crystal, symmetry, method, Δn at 589 nm
ordered Ba0.5Ca0.5Se, No. 166, ML-r2SCAN+rVV10 shifted to the HSE06 gap, 0.023
CsLuP2S6, Fdd2, ML-r2SCAN+rVV10 shifted to the HSE06 gap, 0.14
K2MnO3Se, C2/m, ML-r2SCAN shifted to the HSE06 gap, 0.4
B6Br6H16O6, No. 14, ML-r2SCAN+rVV10 shifted to the HSE06 gap, 0.09